Calculated results with some random noise added

| Compound | Space group | Case | Functional | Remark | Result |
|---|---|---|---|---|---|
| diamond cubic Si | Fd-3m | first-neighbour pair formed by C on the Si sublattice and substitutional C on the Si site | approximate HSE06 | - | binding energy (Fermi level at the valence band's top) -1.69 eV |
| rhombohedral LaAlO3 | R-3c | Mg substituting for Al paired with Hf on the Al sublattice at nearest-neighbour distance | approximate HSE06 | - | energy lowering upon pairing, Hf_Al(+1) + Mg_Al(-1) → Hf_Al–Mg_Al(0) 0.32 eV |
| monoclinic HfO2 | - | Si_Hf-H_i pair | approximate HSE06 | some electrons of Si_Hf(-2) may be the host's own | binding energy (positive if they attract) (Fermi level at the conduction band's bottom) 0.22 eV |
| rutile TiO2 | - | nearest-neighbor pair of a vacant O site and F at an O site | approximate HSE06 | sensitive to the host's soft mode | binding energy at E_F = the host's own trapped electron's level 0.03 eV |
| wurtzite AlN | - | Hf on Al's site next to O on N's site | approximate HSE06 | - | binding energy associated with Hf_Al(+1) + O_N(+1) → Hf_Al–O_N(+2) -0.73 eV |
| quartz-type GeO2 | - | Ge vacancy beside F on the O site | approximate HSE06 | F_O–v_Ge(-3) may not be converged; F_O–v_Ge can rearrange into a lower defect; v_Ge(-4) may not be converged; v_Ge can rearrange into a lower defect | binding energy (positive if they attract) (Fermi level at the conduction band's bottom) 2.32 eV |
| Ge-I | - | In on Ge's site next to S on Ge's site | approximate HSE06 | - | defect-pair binding energy for In_Ge(-1) + S_Ge(+2) → In_Ge–S_Ge(+1) 1.16 eV |
| monoclinic ZrO2 | - | Si-on-Zr substitution and Nb at a site normally held by Zr side by side | approximate HSE06 | - | binding energy of the pair in charge state +2 -0.12 eV |
| wurtzite GaN | - | Be_Ga-F_N complex | approximate HSE06 | - | binding energy (positive if they attract) (Fermi level at mid-gap) 1.5 eV |
| corundum (Al2O3) | - | C on Al's site next to Hf on Al's site | approximate HSE06 | C_Al–Hf_Al(0) has rearranged away from the named sites | binding energy (positive if they attract) (between neutral defects) 3.82 eV |
| 2H-WSe2 | P63/mmc | complex of substitutional rhenium on the tungsten sublattice and a missing tungsten atom | approximate HSE06 | the donor level of Re_W is probably too deep | fixed-charge binding energy for Re_W(+1) + v_W(-1) → Re_W–v_W(0) 0.55 eV |
| α-quartz SiO2 | - | Ge on Si's site next to interstitial O | approximate HSE06 | - | binding energy with pair and constituents neutral -0.15 eV |
| cubic diamond (C) | - | Be_C-P_C pair | approximate HSE06 | - | binding energy associated with Be_C(0) + P_C(+1) → Be_C–P_C(+1) 1.62 eV |
| zinc-blende GaP | F-43m | S_P-Te_P complex | approximate HSE06 | the host may rearrange around S_P–Te_P(0) | binding energy, neutral complex from neutral partners 0.82 eV |
| zinc-blende InP | - | one N atom in place of a host P atom next to Mg at a site normally held by In | approximate HSE06 | - | binding energy for all-neutral constituents 0.11 eV |
| β-Ga2O3 | - | nearest-neighbor pair of Ca at a Ga site and C at an O site | approximate HSE06 | the host may rearrange around C_O–Ca_Ga(+1); the host may rearrange around C_O(+2) | binding energy of the complex formed via C_O(+2) + Ca_Ga(-1) → C_O–Ca_Ga(+1) 1.05 eV |